Estimates from a network trained on simulations for possibly hypothetical materials (not first-principles results)

Q: What does ML-r2SCAN, quasi-harmonic to first order give for CuOSi (R-3m)?
A: The r²SCAN orientation-averaged coefficient of linear thermal expansion at room temperature is 8 10⁻⁶/K.

Q: What does ML-r2SCAN give for G-phase Al16Co7Zr6?
A: The αV/3 at room temperature is 9 10⁻⁶/K.